# Predictions of a model fitted to DFT (not first-principles results)

bilayer Ta2CdSe6; ML-r2SCAN+rVV10 (remark: this method failed a lab check); interfacial work of separation 0.316 J m-2